# Predictions of a model fitted to DFT for known or invented materials (not simulated directly)

SnMgGe2O6 (No. 63) by ML-HSE => predicted smallest direct gap 3.87 eV
NiTi3C2As2 (No. 164) by ML-r²SCAN => DOS spin polarization at EF -3 %
Cu2VO7P (No. 8), (010) face by ML-r²SCAN => occupied surface-state level above the bulk VBM 0.187 eV
Ag2GeS3 (No. 198) by ML-r2SCAN+rVV10 and r2SCAN => maximum e31,f of a clamped film 0.282 C m⁻²